Estimated by a model fitted to DFT

- zinc-blende GaAs, C on Ga's site next to Re on Ga's site: ML-predicted HSE06 binding energy (positive if they attract) (between neutral defects) 0.52 eV
- wurtzite GaN (P63mc), Be_i defect in the first coordination shell of interstitial Fe: ML-HSE06 binding energy with the Fermi level at the valence band's top -1.57 eV
- InGaZnO4 (P2/m), substitutional La on the Zn site adjacent to Ge substituting for Zn, an ordered alloy: surrogate HSE06 energy gain upon Ge_Zn(+2) + La_Zn(+1) + 2 e⁻ → Ge_Zn–La_Zn(+1) -0.46 eV
- ferroelectric orthorhombic HfO2, Ti at a site normally held by Hf and P occupying one Hf site on neighbouring sites: estimated HSE06 complex binding energy for total charge 0 0.44 eV
- 4H-SiC, O_C-Li_i complex: ML-HSE06 binding energy for all-neutral constituents 1.43 eV
- baddeleyite (ZrO2), one Ga atom in place of a host Zr atom paired with the Zn-on-Zr substitution at nearest-neighbour distance: ML-estimated HSE06 binding energy (positive if they attract) (Ga_Zr(0) + Zn_Zr(0) → Ga_Zr–Zn_Zr(0)) 1.15 eV
- α-quartz SiO2 (P3221), complex of Mg in place of one Si atom and a V_Si vacancy: estimated HSE06 binding energy (positive if they attract) (Fermi level at the valence band's top) 3.46 eV
- molybdenite (MoS2) (P63/mmc), nearest-neighbour pair of F at a site normally held by S and a single Ag atom replacing Mo: ML-estimated HSE06 charge-neutral pair binding energy 1.7 eV